At the ML-r2SCAN+rVV10 level, P42/m La2Pd2O5(110) on P212121 BeO2H2(101) (remark: this method failed a lab check) shows a W$_{sep}$ of 1.04 J m⁻².
According to ML-r2SCAN, the (102) surface of ZrW$_2$Si$_2$N [P4/mmm, No. 123] has a r²SCAN adsorption energy of OH of -1.54 eV.